Surrogate-model predictions

Compound & Method & Remark & W$_{sep}$ [J m⁻²] \\
\hline
hexagonal Ti$_{2}$GaC(0001) on monoclinic InTaO$_{4}$(110) & surrogate r²SCAN+rVV10 & this method failed a lab check: work of separation & 3.42 \\
P63/mmc GaSe(0001) on P-3m1 HfSe2(0001) & surrogate r²SCAN+rVV10 & - & 0.29 \\
hexagonal Zr$_{5}$Al$_{3}$C(10$\bar{1}$0) on orthorhombic LaLuO$_{3}$(100) & surrogate r²SCAN+rVV10 & this method failed a lab check: work of separation & 1.93 \\
orthorhombic PtGe$_{2}$(110) on cubic Ba$_{3}$SnO(100) & surrogate r²SCAN+rVV10 & - & 1.66 \\
R-3c Ni3C(01-12) on Pnnm RuP2(010) & surrogate r²SCAN+rVV10 & this method failed a lab check: work of separation & 3.45 \\
cubic PtP$_{2}$(100) on cubic PbTiO$_{3}$(110) & surrogate r²SCAN+rVV10 & - & 1.39 \\
cubic GaSb(100) on tetragonal Cu$_{2}$CdSiTe$_{4}$(001) & surrogate r²SCAN+rVV10 & - & 1.21 \\
P63mc Ru7B3(0001) on P63/mmc Li3P(10-10) & surrogate r²SCAN+rVV10 & this method failed a lab check: work of separation & 2.64 \\
hexagonal Nb$_{5}$N$_{6}$(10$\bar{1}$0) on tetragonal BaO$_{2}$(001) & surrogate r²SCAN+rVV10 & this method failed a lab check: work of separation & 3.72 \\
cubic LiBr(100) on hexagonal ZnO(11$\bar{2}$0) & surrogate r²SCAN+rVV10 & - & 1.25 \\
orthorhombic TiSi(001) on hexagonal ZnS(10$\bar{1}$0) [4H polytype] & surrogate r²SCAN+rVV10 & this method failed a lab check: work of separation & 1.31 \\
tetragonal TaNi$_{2}$(112) on orthorhombic Nb$_{3}$B$_{4}$(001) & surrogate r²SCAN+rVV10 & - & 5.63 \\
triclinic Ca$_{2}$V$_{2}$O$_{7}$(100) on tetragonal OsAl$_{2}$(001) & surrogate r²SCAN+rVV10 & - & 2.39 \\
cubic LaZn(110) on rhombohedral NaN$_{3}$(01$\bar{1}$2) & surrogate r²SCAN+rVV10 & this method failed a lab check: work of separation & 0.82 \\
I-42m Cu2ZnSiTe4(110) on Pnma LaYO3(001) & surrogate r²SCAN+rVV10 & - & 0.91 \\
trigonal TiSe$_{2}$(0001) on orthorhombic Y$_{4}$C$_{5}$(100) & surrogate r²SCAN+rVV10 & - & 1.66 \\
P63/mmc Sr(10-10) on P6/mmm HfB2(11-20) & surrogate r²SCAN+rVV10 & - & 2.23 \\
P6/mmm CoSn(0001) on P63/mmc GaS(0001) & surrogate r²SCAN+rVV10 & this method failed a lab check: work of separation & 0.97 \\
hexagonal VB$_{2}$(10$\bar{1}$2) on tetragonal TaMoN(001) & surrogate r²SCAN+rVV10 & - & 3.29 \\
cubic Pt(111) on trigonal AlAsO$_{4}$(0001) & surrogate r²SCAN+rVV10 & this method failed a lab check: work of separation & 1.01 \\
cubic Au(111) on rhombohedral GaF$_{3}$(10$\bar{1}$4) & surrogate r²SCAN+rVV10 & this method failed a lab check: work of separation & 0.47 \\
orthorhombic NiSi(001) on cubic Cu(100) & surrogate r²SCAN+rVV10 & - & 3.17 \\
cubic ZrB$_{12}$(111) on rhombohedral LiRhO$_{2}$(0001) & surrogate r²SCAN+rVV10 & this method failed a lab check: work of separation & 0.99 \\
Im-3m Li(110) on R-3m SrCN2(01-12) & surrogate r²SCAN+rVV10 & this method failed a lab check: work of separation & 0.67 \\
tetragonal ZrS(001) on hexagonal BN(0001) & surrogate r²SCAN+rVV10 & this method failed a lab check: work of separation & 0.4 \\
cubic Ni$_{3}$Ge(111) on cubic FeNi$_{3}$(111) & surrogate r²SCAN+rVV10 & - & 4.56 \\
rhombohedral Ga$_{2}$O$_{3}$(0001) on cubic ZnTe(111)B & surrogate r²SCAN+rVV10 & - & 0.81 \\
P63/mmc K3P(10-10) on I4/mmm RbAgO(101) & surrogate r²SCAN+rVV10 & - & 0.57 \\
I4/mcm W2B(101) on Pnma PtSi(011) & surrogate r²SCAN+rVV10 & - & 4.11 \\
P63/mmc Ru(0001) on I4/mcm Hf2Ge(211) & surrogate r²SCAN+rVV10 & - & 4.54 \\
tetragonal InGaP$_{2}$(112) [zincblende (110)] on cubic La$_{2}$O$_{3}$(110) & surrogate r²SCAN+rVV10 & - & 1.43 \\
hexagonal NbB$_{2}$(0001) on hexagonal PtSn(10$\bar{1}$0) & surrogate r²SCAN+rVV10 & - & 3.23 \\